| Crystal | Space group | System | Theory | Remark | Result |
|---|---|---|---|---|---|
| SmAgSr | P-62m | - | ML-r2SCAN | - | formation energy from the elements -0.17 eV per atom |
| Fd3̄m Si (100) deposited on Cmcm SnSe (010), lattice match 2 | - | - | ML-r²SCAN+rVV10 with HSE06 band edges | - | band offset VBM(film) − VBM(substrate) -0.25 eV |
| K₀.₅Ag₀.₅NbO₃/PbZr₀.₂₅Ti₀.₇₅O₃ heterojunction (substrate: KNbO₃(001)) | - | - | an ML model of a dielectric-dependent hybrid+SOC | this method failed a lab check | band offset CBM(second layer) − CBM(first layer) 0.37 eV |
| Ba2NbN3 | Cmme | - | ML-r2SCAN | - | elastic shear modulus 31.2 GPa |
| Ac₈Cd₃OsSe₁₂ | P1 | (013) surface plane | ML-r2SCAN | - | surface energy γ 0.54 J/m² |
| ordered In₀.₅Ga₀.₅PSe₀.₅S₃.₅ | P1̄ | - | ML-r²SCAN and r²SCAN+rVV10 | - | ε∞ 5.26 |
| Mn₅Sn₃ | P6₃/mcm | - | ML-PBEsol | - | elastic shear modulus 52 GPa |
| Ba₈In₈O₁₉ | Cm | N replacing O, optimal growth conditions for forming the defect | ML-r²SCAN with HSE06 band edges | further charges may be stable | formation energy for EF in the middle of the band gap 2.76 eV |
| In0.5Ga0.5As0.25P0.75/Si0.84375Ge0.15625 on Si(001) | - | - | ML-HSE06+SOC | this method failed a lab check | band offset VBM(first layer) − VBM(second layer) 0.11 eV |
| CuZn (110)/InTaO₄ (010) stack | - | - | ML-r²SCAN+rVV10 | this method failed a lab check | work of interfacial separation per unit area 1.18 J/m² |
| BiHf₇Si₇BO₃₂ | Pmm2 | - | ML-r²SCAN+rVV10 | without LO-TO splitting | highest phonon wavenumber at q = 0 (without LO–TO splitting) 1103 1/cm |
| Sr₃Ca₆Al₄Ga₂As₁₂ | Pmma | Al on the As site | ML-DD-RSH-CAM | further charges may be stable | E(0/-1) - E_VBM 0.53 eV |
| KNa₂PbF₈ | P2/m | - | ML-r2SCAN | - | mh* 20.4 mₑ |
| Cu₃Al₄Si₄ | Ibam | (031) surface plane | ML-r2SCAN | - | work function 4.48 eV |
| ordered Cs₀.₂₅Rb₀.₇₅LiThSe₃ | P1 | - | ML-r²SCAN and r²SCAN+rVV10 | - | total (electronic + ionic) dielectric constant 12.2 |
| amorphous Hf₀.₉₃Al₀.₀₅Nb₀.₀₂O₁.₉₈₅ | - | - | ML-r²SCAN+rVV10 | a learned potential made the glass | E_form -3.69 eV per atom |